formula	symmetry	system	functional	remark	result
Pd8AuSi2	Immm	-	ML-r2SCAN	-	shear modulus G 48 GPa
RuP3	P-1	Se_P center	ML-DD-RSH-CAM	further charges may be stable	(+1/0) defect level above the top of the valence band 1.8 eV
Na5AlFe3NiF16	Cmm2	-	ML-r²SCAN+U	-	effective mass of electrons 10 m_e
ZrCu2Al20	C2/m	-	ML-r2SCAN	-	compression modulus 99 GPa
AcNpO4	C2/c	Ac_Np center, at the allowed chemical potentials that minimize its formation energy	ML-r²SCAN with HSE06 band edges	further charges may be stable	ΔHf (EF = E_VBM + Eg/2) 2.0 eV
amorphous Si85Cu15 oxynitride with 42% N	-	-	ML-r²SCAN+rVV10	a learned potential made the glass	mass per unit volume 2.9 g/cm3
glassy FeTaNb (atomic ratio Fe:Ta:Nb = 82:11:7)	-	-	ML-r2SCAN	a learned potential made the glass; the modulus is about 15% above a fully relaxed glass's	E 145 GPa
ordered Hf3Ge0.875Si0.125O8	P-42m	Hf_O center, at the allowed chemical potentials that minimize its formation energy	ML-r²SCAN with HSE06 band edges	further charges may be stable	ΔHf (EF = E_VBM + Eg/2) 5.1 eV
TaS2/ZnO(0001) Schottky contact	-	-	ML-r2SCAN	-	interface energy E_int -0.2 J/m2
Al9Zn2Cu4	Cmmm	-	ML-r2SCAN	-	ρ(300 K) 8 μΩ-cm
amorphous Ge75H25 oxide	-	-	ML-r2SCAN	a learned potential made the glass	zero-frequency dielectric constant 5.8
BeIn2Tc3GeSb4P	Pmm2	-	ML-r2SCAN	-	enthalpy of formation -0.2 eV per atom
amorphous Au46Ti31Al23 oxide	-	-	ML-r²SCAN+rVV10	a learned potential made the glass	E 83 GPa
SrAgScTeSe2	P3m1	-	ML-r²SCAN+rVV10	-	hole mass 0.4 m_e
Fe5Al2N	I4/mcm	(001) surface	ML-r2SCAN	-	E_vac − EF 4.2 eV
film of cubic CdSe(100) on trigonal TiTe2(0001)	-	-	ML-r²SCAN+rVV10	this method failed a lab check	work of interfacial separation 0.3 J/m2
Ti2VP3O14	R-3	-	ML-r²SCAN+U	-	compression modulus 81 GPa
LiMnIrH6	F-43m	(111) face	ML-r2SCAN	-	ionization energy 4.6 eV
Ru(0001) on a ZnO(10−10) (wurtzite type) substrate	-	-	ML-r²SCAN+rVV10 with HSE06 band edges	-	barrier height ΦBn 0.3 eV
RbV4O10F	Cmc2_1	(310) face	ML-r2SCAN	-	specific surface energy 0.3 J/m2
W(110) on WO3(−101) (monoclinic tungsten trioxide structure)	-	-	ML-r²SCAN+rVV10 with HSE06 band edges	-	barrier height ΦBn -0.1 eV
H23C16N3O5	P1	-	ML-r²SCAN+rVV10	-	enthalpy of formation -0.3 eV per atom
HfZn2/GaP(001) Schottky contact	-	-	ML-r2SCAN	-	interface energy E_int 0.2 J/m2
ZrS4	P2_1/m	-	ML-optB86b-vdW	-	estimated VBM–CBM gap 0.9 eV